# Approximate values from a learned model for real and hypothetical materials

Calculations on La5Pt2Ru2 (Cmce) with ML-r²SCAN yield a states at the Fermi level of 0.590 per eV per atom.
With ML-r²SCAN, we obtain for monoclinic AgCo2La4P (P2/m) a mean phonon frequency of 112 cm-1.
With ML-r²SCAN, we obtain for Ba4Fe3Si (Pmm2) an elastic constant (C13) of 12 GPa.
With ML-HSE, we obtain for In on Cd's site in CdBeTe2 (I-42d) (remark: further charges may be stable) a transition level below conduction band (+1/0) of 0.86 eV.
With ML-r²SCAN+U, we obtain for W3SbO12(NO2) (R-3m) a bulk over shear modulus of 1.31.
Calculations on HfSn2O6 (P21/c) with ML-r²SCAN+rVV10 shifted to the HSE06 gap yield an onset of direct absorption at 1 per μm of 4.40 eV.
Calculations on monoclinic Cr4La4O11 (Pm) with ML-r²SCAN yield a universal anisotropy index of 0.172.
Calculations on rhombohedral Ti5Si (R32) with ML-r²SCAN yield an interband ε2 (1.25 eV) of 37.6.